Estimated by a model fitted to DFT

{"compound": "α-Al2O3", "space_group": "R-3c", "system": "Mg on Al's site next to interstitial Ni", "method": "ML-estimated HSE06", "remark": "shallow levels aren't counted", "transition level ε(0/−) measured from the VBM [eV]": 4.88}
{"compound": "cubic CaF2", "system": "H_i–P_F pair", "method": "ML-HSE06", "binding energy Eb (P_F (q = -2) + H_i (q = +1) -> (P_F–H_i) (q = -1), isolated defects minus complex) [eV]": 3.93}
{"compound": "wurtzite AlN", "space_group": "P63mc", "system": "As on N's site next to Mo on Al's site", "method": "ML-predicted HSE06", "binding energy Eb (As_N (q = 0) + Mo_Al (q = +1) -> (As_N–Mo_Al) (q = +1), isolated defects minus complex) [eV]": 0.81}
{"compound": "cubic BAs", "space_group": "F-43m", "system": "Hf on B's site next to P on As's site", "method": "ML-estimated HSE06", "binding energy Eb (neutral pair from neutral constituents, isolated defects minus complex) [eV]": 0.26}
{"compound": "cubic GaAs", "system": "Y_Ga–S_As pair", "method": "surrogate HSE06", "binding energy Eb (S_As (q = +1) + Y_Ga (q = 0) -> (S_As–Y_Ga) (q = +1), isolated defects minus complex) [eV]": 0.33}
{"compound": "diamond-cubic Ge", "space_group": "Fd-3m", "system": "Si on Ge's site next to Zn on Ge's site", "method": "estimated HSE06", "binding energy Eb (EF = Ev + Eg/2, isolated defects minus complex) [eV]": -0.05}
{"compound": "zinc-blende ZnSe", "space_group": "F-43m", "system": "Ti on Zn's site next to a vacancy of Se", "method": "ML-estimated HSE06", "binding energy Eb (Ti_Zn (q = 0) + V_Se (q = 0) -> (Ti_Zn–V_Se) (q = 0), isolated defects minus complex) [eV]": 0.66}
{"compound": "hafnon (HfSiO4)", "system": "V_O–Ba_Hf pair", "method": "surrogate HSE06", "binding energy Eb (EF = Ev + Eg/2, isolated defects minus complex) [eV]": 2.44}
{"compound": "wurtzite GaN", "system": "Se_N–O_N pair", "method": "surrogate HSE06", "binding energy Eb (n-type limit, EF = Ec, isolated defects minus complex) [eV]": -0.29}
{"compound": "rock-salt MgO", "system": "Sr_Mg–Li_Mg pair", "method": "ML-estimated HSE06", "binding energy Eb (Li_Mg (q = -1) + Sr_Mg (q = 0) -> (Li_Mg–Sr_Mg) (q = -1), isolated defects minus complex) [eV]": 0.2}
{"compound": "InGaZnO4", "space_group": "P2/m", "system": "Si on In's site next to interstitial Fe, an ordered alloy", "method": "ML-predicted HSE06", "remark": "shallow levels aren't counted", "transition level ε(2+/+) measured from the VBM [eV]": 2.55}
{"compound": "2H-MoS2", "system": "N_i–Zn_Mo pair", "method": "ML-predicted HSE06", "binding energy Eb (neutral pair from neutral constituents, isolated defects minus complex) [eV]": 1.63}
{"compound": "4H-SiC", "system": "H_i–Sc_Si pair", "method": "surrogate HSE06", "binding energy Eb (Sc_Si (q = -1) + H_i (q = -1) -> (Sc_Si–H_i) (q = -2), isolated defects minus complex) [eV]": -0.02}
{"compound": "monoclinic ZrO2", "system": "diffusion of O-site Se via O vacancies, q=+2", "method": "ML-estimated r2SCAN", "migration barrier [eV]": 2.49}
{"compound": "HfZrO4", "space_group": "Pc", "system": "Ba on Hf's site next to interstitial Fe, an ordered alloy", "method": "estimated HSE06", "binding energy Eb (Ba_Hf (q = 0) + Fe_i (q = +3) -> (Ba_Hf–Fe_i) (q = +3), isolated defects minus complex) [eV]": 0.54}
{"compound": "h-BN", "system": "Mg_B–In_B pair", "method": "ML-predicted HSE06", "remark": "shallow levels aren't counted", "transition level ε(+/0) measured from the VBM [eV]": 1.39}
{"compound": "zinc-blende GaP", "space_group": "F-43m", "system": "interstitial vanadium atom adjacent to Sn substituting for Ga", "method": "ML-estimated HSE06", "binding energy Eb (Sn_Ga (q = +1) + vanadium_i (q = 0) + e⁻ -> (Sn_Ga–vanadium_i) (q = 0), isolated defects minus complex) [eV]": 0.32}
{"compound": "bixbyite In2O3", "space_group": "Ia-3", "system": "B on In's site next to F on O's site", "method": "surrogate HSE06", "binding energy Eb (B_In (q = 0) + F_O (q = +1) -> (B_In–F_O) (q = +1), isolated defects minus complex) [eV]": 0.62}
{"compound": "sinoite (Si2N2O)", "system": "Te_N–Ga_O pair", "method": "ML-estimated HSE06", "binding energy Eb (Ga_O (q = +1) + Te_N (q = +1) -> (Ga_O–Te_N) (q = +2), isolated defects minus complex) [eV]": 0.46}
{"compound": "zincite (ZnO)", "system": "Na_i–Nb_Zn pair", "method": "ML-estimated HSE06", "binding energy Eb (Nb_Zn (q = +2) + Na_i (q = +1) -> (Nb_Zn–Na_i) (q = +3), isolated defects minus complex) [eV]": -0.92}
{"compound": "CuAu-I ordered InGaAs2", "system": "Na_Ga–Ag_Ga pair, ordered mixed crystal", "method": "estimated HSE06", "remark": "shallow levels aren't counted", "transition level ε(0/−) measured from the VBM [eV]": 0.17}
{"compound": "fluorite-type CoSi2", "system": "diffusion of Si-site Pd via Si vacancies", "method": "estimated r2SCAN", "migration barrier [eV]": 1.78}
{"compound": "anatase (TiO2)", "system": "F_i–Co_i pair", "method": "estimated HSE06", "remark": "shallow levels aren't counted", "transition level ε(3+/2+) measured from the VBM [eV]": 0.82}
{"compound": "Si-I", "system": "Te_Si–K_Si pair", "method": "surrogate HSE06", "remark": "shallow levels aren't counted", "transition level ε(2+/+) measured down from the CBM [eV]": 1.08}